Properties predicted by machine learning for known or invented materials (not first-principles results)

Compound & Functional & Remark & Conduction-band offset (second layer minus the first layer) [eV] \\
\hline
CdSe/In0.25Al0.75As0.375Sb0.625 on InAs(001) & ML-HSE06 + SOC & this method failed a lab check & 1.1 \\
junction between Ga$_{0.25}$Al$_{0.75}$As and Ge on a (001) GaAs substrate & ML-HSE06 + SOC & this method failed a lab check & -0.1 \\
junction between CdTe$_{0.125}$S$_{0.875}$ and Y on a (001) Si$_{0.25}$Ge$_{0.75}$ substrate & ML-HSE06 + SOC & this method failed a lab check & 1.0 \\
junction between GaAs$_{0.625}$P$_{0.1875}$Sb$_{0.1875}$ and AlP$_{0.375}$As$_{0.625}$ on a (110) GaAs substrate & ML-HSE06 + SOC & this method failed a lab check & -0.1 \\